ML estimates for known or invented materials (not calculations).

a-HfO₂ with a crystalline TcRh metal gate, interfacial oxygen 7 nm⁻² by ML-r2SCAN meta-GGA (remark: a learned potential made the glass) => unrelaxed work of separation 2.07 J m⁻²
Ca₂Nd₂NiMnO₈ (#4), T = 300 K by ML-r2SCAN meta-GGA => isotope-pure lattice thermal conductivity (LTC) 3.13 W/(m·K)
Fm-3m Cu(111) on Fm-3m NaBr(100) by ML-r²SCAN+rVV10 with HSE06 band edges (remark: this method failed a lab check) => barrier height Φ_Bn 2.06 eV
monoclinic ZnWO₄(010)/tetragonal CaMoO₄(101) heterojunction by ML-r²SCAN+rVV10 with HSE06 band edges => ΔE_v (film relative to the substrate) -0.29 eV